A fitted model's guesses for materials that may not exist (not simulated directly).

[ML-DFT (r2SCAN)] ScGe/InP(100) Schottky junction: interfacial energy γ = -0.3 J/m^2
[an ML model of the study of adsorption in HSE06 (starting from r²SCAN+rVV10's structures)] (10-11) rhombohedral Ir3Te8 surface: E_ads(O) from HSE06 = 1.7 eV
[ML-DFT (r2SCAN)] a-Al2O3 covered by largely disordered V3Ir, interfacial oxygen 7 nm⁻² (remark: a learned potential made the glass; this method failed a lab check): Φm,eff = 4.6 eV
[ML-DFT (r2SCAN)] amorphous Al2O3-La2O3-SiO2 (molar ratio 56.4:25.5:18.2) (remark: a learned potential made the glass): energy of formation (E_form) = -3.3 eV/atom
[ML-r²SCAN+rVV10] monolayer h-BN on Ag(110): unrelaxed work of adhesion = 0.4 J/m^2
[ML-hybrid DFT (HSE06)] manganese orthosilicate olivine: estimated band-gap energy = 3.8 eV
[ML-r²SCAN+rVV10] Tl3SbBr6 (space group C2, #5): conduction-band effective mass = 0.5 m_e
[ML-PBE0] YPO4 (yttrium phosphate) (space group Cc, #9): static k value = 10
[ML-r²SCAN+rVV10] amorphous Ta2O5-PbO (molar ratio 47.1:52.9) (remark: a learned potential made the glass): tensile modulus = 56 GPa
[ML-DFT (r2SCAN)] Nd2BeHg2Te4 (space group P-1, #2): formation enthalpy = -1.0 eV/atom
[ML-r²SCAN+rVV10] stack of two TiNbSe4 monolayers (remark: this method failed a lab check): work of adhesion = 0.36 J/m^2
[ML-r²SCAN+rVV10] Te(10-10) covered by tetragonal MoO2(001) (remark: this method failed a lab check): interfacial work of separation = 0.7 J/m^2